formula, symmetry, case, functional, remark, result
non-crystalline Al₀.₄₇Zr₀.₄₃Hf₀.₁O₁.₇₆₅, -, -, ML-r2SCAN+rVV10, a learned potential made the glass, density 5.06 g/cm³
AuAl2 on ZnO(000-1), -, -, ML-r2SCAN with HSE06 band edges, this method failed a lab check, electron barrier 0.21 eV
ZrMnC2, P63/mmc, -, ML-r2SCAN, -, shear modulus 144 GPa
Nb (110) on Ca-terminated CaSnO₃ (010) (orthorhombic perovskite type), -, -, ML-r2SCAN+rVV10 with HSE06 band edges, -, electron barrier -0.04 eV
Sm₃Mg₂Si, P4/mmm, -, ML-r2SCAN, -, shear modulus 27.7 GPa
Ti₂Cu₃Al, P6₃/mmc, "paired Ti-on-Cu and Cu-on-Ti antisites, charge: 0", ML-r2SCAN, -, energy to exchange two nearby atoms 1.17 eV
Mn2Cd2FeCoC4, Cmmm, -, ML-r2SCAN, -, formation energy 0.16 eV per atom
CdLa₂GeN₄, I4̄2m, "point defect La_Cd, in the growth that favours it most", ML-r2SCAN+rVV10 with HSE06 band edges, further charges may be stable, formation energy with Fermi level in mid gap 0.93 eV
Hg₂AuAsO₄, Pbam, (1 1 1) facet, ML-r2SCAN, -, surface energy 0.37 J/m²
Y3Mg8Ag6W9, P63, -, ML-r2SCAN, -, bulk modulus 103 GPa
Hf₃Zr₃Os₂, R3̄m, -, ML-r2SCAN, -, predicted band gap 0.00 eV
Ti3Ir on AlN(10-10), -, -, ML-r2SCAN with HSE06 band edges, this method failed a lab check, electron barrier 2.57 eV